ML estimates for real and hypothetical materials.

We ran ML-r2SCAN on Zr6CuNi2Ge9Pt12 (I4/mmm) and found that its ΔEf is -0.79 eV atom⁻¹. When Ca2YS3 (Immm) is calculated with ML-r2SCAN, the ΔEf is -2.39 eV atom⁻¹. When CuHf2N3 (P2/c) is calculated with ML-r2SCAN, the ΔEf is -1.38 eV atom⁻¹. We ran ML-r2SCAN+rVV10 on ErNaTe2 (P-421m) and found that its ΔEf is -1.48 eV atom⁻¹. We ran ML-r2SCAN on Sr3FeS5 (P4/mmm) and found that its ΔEf is -1.72 eV atom⁻¹. When Ca23Ga3Cu14Sn29 (P-6) is calculated with ML-r2SCAN, the ΔEf is -0.53 eV atom⁻¹. When Ti6O7 (R-3) is calculated with ML-PBEsol, the ΔEf is -2.76 eV atom⁻¹. When Ti3GeCN (P-3m1) is calculated with ML-r2SCAN, the ΔEf is -1.23 eV atom⁻¹. When Se8As (I4/mmm) is calculated with ML-r2SCAN, the ΔEf is 0.14 eV atom⁻¹. We ran ML-r2SCAN+rVV10 on BaNiUS3 (Cmcm) and found that its ΔEf is -1.77 eV atom⁻¹. When Ba2Rh3AuSn4 (P-4m2) is calculated with ML-r2SCAN, the ΔEf is -0.61 eV atom⁻¹. When IrVSe4 (Pmn21) is calculated with ML-r2SCAN+rVV10, the ΔEf is -0.64 eV atom⁻¹.